Surrogate-model predictions

crystal	symmetry	case	functional	result
4H-silicon carbide	-	complex formed by boron substituting for silicon and vanadium at an interstitial site	ML-HSE06	complex binding energy (positive means attraction) for neutral defects 3.81 eV
theta-alumina	C2/m	$\mathrm{Nb_{Al}}$-$\mathrm{Al_{i}}$ pair	ML-estimated HSE06	complex binding energy (positive means attraction) for $\mathrm{Nb_{Al}}^{-1}$ + $\mathrm{Al_{i}}^{+1}$ + e⁻ → ($\mathrm{Nb_{Al}}$-$\mathrm{Al_{i}}$)$^{-1}$ 2.38 eV
m-hafnium oxide	-	$\mathrm{Cu_{i}}$-$\mathrm{H_{i}}$ pair	surrogate HSE06	complex binding energy (positive means attraction) for neutral defects 3.17 eV